Surrogate-model predictions

{"compound": "3C-SiC", "space_group": "F-43m", "system": "P on C's site next to a vacancy of C", "method": "estimated HSE", "binding energy Eb (isolated defects minus complex) for neutral defects [eV]": 0.91}